Machine-learning estimates, not calculations

Within ML-estimated r2SCAN+rVV10, a film of AuCu3-type TmIn$_3$ (111) on WC-type MoP (10$\bar{1}$1) is found to have a work of separation of 2.65 J/m².
Within ML-estimated r2SCAN+rVV10, a film of rhombohedral MoB$_2$ (01$\bar{1}$2) on tetragonal CrO$_2$ (110) is found to have a work of separation of 2.64 J/m².